Machine-learning estimates, not calculations

Q: What does ML-predicted HSE06 give for As on N's site next to Ga on Al's site in wurtzite AlN (remark: shallow levels aren't counted)?
A: The transition level below conduction band (+1/0) is 4.3 eV.

Q: What does ML-predicted HSE06 give for a complex of Be in place of one Hf atom and a F interstitial in monoclinic HfO2 (space group P21/c) (remark: shallow levels aren't counted)?
A: The -1/-3 level below the conduction band minimum is 3.34 eV.